Learned estimates of DFT results.

With ML-DFT-HSE06, we obtain for TmSeO₃Cl [Pnma, No. 62] an ion-clamped dielectric constant of 3.06.